Machine-learning estimates, not calculations

Within ML-r2SCAN+rVV10, P6422 TaSi2 (10-10) with an Im-3m Nb (110) overlayer is found to have a W_sep of 4.74 J/m^2.

Within ML-r2SCAN+rVV10, the ZrSi (210) (FeB type)/La (111) interface (remark: this method has passed no lab check, and failed one on pairs that react) is found to have a W_sep of 2.25 J/m^2.

Within ML-r2SCAN+rVV10, Fddd SrN6 (113) with a R3m MoS2 (0001) overlayer is found to have a W_sep of 0.26 J/m^2.

Within ML-r2SCAN+rVV10, P63/mmc Co(0001) on Fd-3m C(111) (remark: this method failed a lab check: work of separation) is found to have a W_sep of 5.49 J/m^2.

Within ML-r2SCAN+rVV10, Pmmn CuTe(001) on P21 HfZrO4(001) [ferroelectric hafnia (100)] (remark: this method failed a lab check: work of separation) is found to have a W_sep of 0.31 J/m^2.

Within ML-r2SCAN+rVV10, P63mc CdSe (11-20) with an I4/mmm MoSi2 (001) overlayer (remark: this method failed a lab check: work of separation) is found to have a W_sep of 0.93 J/m^2.

Within ML-r2SCAN+rVV10, I41/amd Sn (100) with a P6/mmm YCo5 (10-10) overlayer is found to have a W_sep of 3.34 J/m^2.

Cmcm MgTi2O5 (001) with a P-3m1 Ge2As2Te5 (0001) overlayer was studied in ML-r2SCAN+rVV10, where its W_sep equals 0.35 J/m^2.

Pm-3m PrHg (110) with a Pm-3m LaCd (100) overlayer was studied in ML-r2SCAN+rVV10, where its W_sep equals 1.71 J/m^2.

R-3c Ni3C(01-12) on Im-3m Cs(110) was studied in ML-r2SCAN+rVV10, where its W_sep equals 1.19 J/m^2.

Within ML-r2SCAN+rVV10, P63/mmc Ho (0001) with a P63/mmc Ta2GaC (0001) overlayer is found to have a W_sep of 3.72 J/m^2.

R-3m Sb2Te2Se (0001) with a Fm-3m Ag (111) overlayer was studied in ML-r2SCAN+rVV10 (remark: this method failed a lab check: work of separation), where its W_sep equals 0.67 J/m^2.

I41/amd MoB(001) on P4/mmm Ba2Nb5O9(001) was studied in ML-r2SCAN+rVV10, where its W_sep equals 1.47 J/m^2.

Within ML-r2SCAN+rVV10, Fm-3m Cs2SnCl6(100) on Fd-3m Ca2Ta2O7(100) is found to have a W_sep of 0.63 J/m^2.

Ga(010) on HfO2(101) (tetragonal zirconia structure) was studied in ML-r2SCAN+rVV10 (remark: this method failed a lab check: a work of adhesion's change between two substrates), where its W_sep equals 0.75 J/m^2.

Fm-3m Ag (100) with a P63/mmc Ru (0001) overlayer was studied in ML-r2SCAN+rVV10, where its W_sep equals 2.95 J/m^2.

Within ML-r2SCAN+rVV10, Cmcm TaB (111) with a Fm-3m ZrC (100) overlayer is found to have a W_sep of 3.05 J/m^2.

I-42d SiO2 (101) with a Pm-3m BaMoO3 (111) overlayer was studied in ML-r2SCAN+rVV10 (remark: this method failed a lab check: work of separation), where its W_sep equals 2.68 J/m^2.

Pnnm FeP2 (101) with a Pnma FeB (001) overlayer was studied in ML-r2SCAN+rVV10 (remark: this method failed a lab check: work of separation), where its W_sep equals 3.21 J/m^2.

Within ML-r2SCAN+rVV10, P63/mmc Ti3AlC2(0001) on P21/c Co2Al9(101) is found to have a W_sep of 3.99 J/m^2.

I4/mmm Dy2O2Te (101) with a P63/mmc Zr (0001) overlayer was studied in ML-r2SCAN+rVV10 (remark: this method failed a lab check: work of separation), where its W_sep equals 2.08 J/m^2.

Within ML-r2SCAN+rVV10, P63/mmc Nd (0001) with a Cmc21 WP2 (010) overlayer is found to have a W_sep of 2.93 J/m^2.

Within ML-r2SCAN+rVV10, I-4 Ni3P (100) with a R-3m HgIn (10-14) overlayer is found to have a W_sep of 2.21 J/m^2.

Within ML-r2SCAN+rVV10, Pm-3m ScRh3 (111) with a Pm-3m MgPd (100) overlayer is found to have a W_sep of 3.18 J/m^2.

Within ML-r2SCAN+rVV10, Im-3m Ta(111) on P63/mmc Ti2AlN(0001) is found to have a W_sep of 4.31 J/m^2.

the ZrN (001) (rock salt type)/Ir (001) interface was studied in ML-r2SCAN+rVV10 (remark: this method has passed no lab check, and failed one on pairs that react), where its W_sep equals 4.05 J/m^2.

Pm-3n Mo3Ge (110) with a Pm-3m ZrRu (100) overlayer was studied in ML-r2SCAN+rVV10, where its W_sep equals 5.27 J/m^2.

Fe(110) on Mo2N(101) (anti-anatase structure) was studied in ML-r2SCAN+rVV10 (remark: this method has passed no lab check, and failed one on pairs that react), where its W_sep equals 3.93 J/m^2.

P-3m1 PtSe2 (0001) with a Pnma PdGe (111) overlayer was studied in ML-r2SCAN+rVV10, where its W_sep equals 0.97 J/m^2.

R-3m Ba2PCl (10-14) with an I4/mmm WSi2 (001) overlayer was studied in ML-r2SCAN+rVV10 (remark: this method failed a lab check: work of separation), where its W_sep equals 1.32 J/m^2.

Within ML-r2SCAN+rVV10, Fm-3m RbI(110) on Pn-3m Cu2O(110) is found to have a W_sep of 0.8 J/m^2.

P63/mmc Sr(10-10) on P-3m1 Sc2C(0001) was studied in ML-r2SCAN+rVV10, where its W_sep equals 1.38 J/m^2.